Machine-learning estimates, not calculations

Compound & Symmetry & Case & Functional & Remark & Result \\
\hline
zinc-blende GaAs & F-43m & O_As-Se_As complex & ML-estimated HSE06 & - & binding energy with the Fermi level at mid-gap 0.12 eV \\
hafnon, HfSiO4 & - & Mg on Hf's site next to interstitial Na & ML-HSE06 & - & binding energy (positive if they attract) (Mg_Hf(0) + Na_i(+1) → Mg_Hf–Na_i(+1)) 0.73 eV \\
diamond-cubic Ge & Fd-3m & interstitial H atom with an extra Li atom between lattice sites as its nearest neighbour & surrogate HSE06 & - & binding energy with pair and constituents neutral 1.44 eV \\
SiO2 & P3221 & 0 state of Se(i), α-quartz & estimated r2SCAN & - & migration enthalpy 0.73 eV \\
4H-SiC & - & La replacing a C atom next to the C vacancy & estimated HSE06 & shallow levels aren't counted & ε(+3/+2) − E_V 0.66 eV \\
B4 ZnO & - & vacancy of Zn next to interstitial Li & estimated HSE06 & - & pair binding energy (v_Zn(-2) + Li_i(+1) → v_Zn–Li_i(-1)) 2.51 eV \\
cuprite Cu2O & - & F occupying one O site next to interstitial Ni & ML-predicted HSE06 & - & neutral-state association energy 0.87 eV \\
rutile TiO2 & P42/mnm & B replacing a Ti atom next to a C_O substitution & ML-HSE06 & shallow levels aren't counted & energy of the +5/+3 transition above the valence band top 1.95 eV \\
zinc-blende GaSb & - & N on Sb's site next to S on Sb's site & estimated HSE06 & shallow levels aren't counted & E(+1/-1) − E_VBM 0.67 eV \\
bulk hexagonal BN & - & Be on B's site next to S on N's site & estimated HSE06 & shallow levels aren't counted & E(+1/0) − E_VBM 0.13 eV \\
hexagonal GaN & - & Ba on the Ga site next to Sn on the Ga site & ML-predicted HSE06 & - & neutral-state association energy 2.63 eV \\
CdTe & F-43m & interstitial Ru diffusion, zinc-blende, charge +4 & estimated r2SCAN & - & migration barrier 1.24 eV \\